Compound  Symmetry  Method  Surface energy γ [J/m²]
Ag<sub>2</sub>MgS<sub>2</sub> (10-17) surface  R-3m  ML-r2SCAN+rVV10  0.62